Within ML-r2SCAN, Mg2HgS3 (space group P31) (temperature: 300) is found to have a Tr(κ_L)/3 of the isotopically pure material at room temperature (BTE, r2SCAN functional) of 1.98 W m⁻¹ K⁻¹.

Within ML-r²SCAN with HSE06's shift, amorphous As45Ge7Se48 (remark: a learned potential made the glass; this method failed a lab check) is found to have an estimated Tauc bandgap E_g of 1.43 eV.

Within ML-r2SCAN, the (1 1 1) face of orthorhombic Mg2SiO4 (space group No. 70) is found to have an ionization potential of 5.17 eV.

CsW4O12 (space group Im-3m) was studied in ML-PBEsol, where its bulk modulus K equals 239 GPa.

Within ML-HSE06, monoclinic UMoO6 (space group No. 14) is found to have an ion-clamped dielectric constant of 3.48.

Within ML-r²SCAN with HSE06 band edges, W on O-terminated diamond(001) (remark: this method failed a lab check) is found to have an electron Schottky barrier of 3.30 eV.

MnCoAl2 (space group I4/mmm) was studied in ML-r2SCAN, where its bare plasma frequency ω_pl equals 3.29 eV.

orthorhombic SrCu2FeGa (space group No. 44) was studied in ML-r2SCAN, where its formation energy equals -0.05 eV/atom.

Dilute-limit Fe incorporation in hexagonal Zr (space group No. 194) was studied in ML-r2SCAN, where its solution energy relative to the elemental solute equals 1.05 eV.

Within ML-RPBE, the (01-111) surface of Ge8V3 (space group R-3m) is found to have an E_ad of H using RPBE of 0.01 eV.

The (01-12) surface of Zr8ON10 (space group R-3m) (from the bulk band edges) was studied in ML-r2SCAN, where its ionization potential equals 4.52 eV.

Within ML-RPBE, the (210) surface of Hf6Zr9Ta5N20 (space group P-1) is found to have an E_ad of C using RPBE of 2.19 eV.

A neutral O vacancy in orthorhombic Zn2AlO2As (space group No. 36) (O-rich chemical potentials) was studied in ML-r2SCAN, where its defect formation enthalpy ΔH_f equals 5.25 eV.

Within ML-r2SCAN, the crystalline HfMoC2/HfO2 interface (remark: a learned potential made the glass) is found to have an unrelaxed interfacial separation energy per unit area of 1.99 J/m2.

Within ML-r2SCAN, orthorhombic Ba2ReC2 (space group No. 62) is found to have a formation energy of -0.07 eV/atom.

Within ML-r²SCAN+rVV10, tetragonal Sr4AlTi2NbO12 (space group No. 139) is found to have a CBM effective mass of 0.72 m0.